formula  symmetry  theory  remark  predicted VBM–CBM gap [eV]
Al$_4$La$_5$Mg$_4$Pr$_3$Pt$_3$  I4/m  ML-r²SCAN  4f levels left out  0.0
S$_6$Te$_2$  P2$_1$/c  ML-r2SCAN+rVV10  -  1.5
BaAgO2  Cmcm  ML-r²SCAN  -  0.0
Ca$_5$CoRu$_7$SnV$_6$  C2/c  ML-r²SCAN  -  0.0
PoS$_2$  P$\bar{3}$m1  ML-vdW-DF-cx  -  0.5
GdCu2Si2  I4/mmm  ML-r²SCAN  -  0.0
HSe$_2$Ta  Pnnm  ML-r2SCAN+rVV10  -  1.5
CoCuGe$_4$Sc$_2$  Amm2  ML-r²SCAN  -  0.0
At$_4$CuLi$_3$  C2  ML-r²SCAN  -  2.5
NaLiSc2Cr2O10  Amm2  ML-r²SCAN  -  2.2
Ca3Mn3V2S6O4  P21  ML-r²SCAN  -  0.4
BCoY  P4/nmm  ML-r²SCAN  -  0.0